{"compound": "Cr2Ga9P13", "space_group": "R3m", "method": "ML-HSE06", "ΔHf [eV per atom]": -0.35}
{"compound": "Dy2MoO6", "space_group": "P42/mnm", "method": "ML-r2SCAN", "ΔHf [eV per atom]": -3.14}
{"compound": "Nb6V3Ge4Mo2N23", "space_group": "Pm", "method": "ML-r2SCAN", "ΔHf [eV per atom]": -0.77}
{"compound": "GdZr6MoO16", "space_group": "I422", "method": "ML-r2SCAN", "ΔHf [eV per atom]": -3.47}
{"compound": "ordered Cd5.5Hg1.5Fe2Te5.5Se4.5", "space_group": "P-1", "method": "ML-r2SCAN+rVV10", "ΔHf [eV per atom]": -0.38}
{"compound": "YZrGa2Ge2", "space_group": "P4/mmm", "method": "ML-r2SCAN", "ΔHf [eV per atom]": -0.57}
{"compound": "Ca2Ni3Ge2", "space_group": "Pmma", "method": "ML-r2SCAN", "ΔHf [eV per atom]": -0.49}
{"compound": "MgTiNb2O8", "space_group": "P21", "method": "ML-r2SCAN", "ΔHf [eV per atom]": -3.06}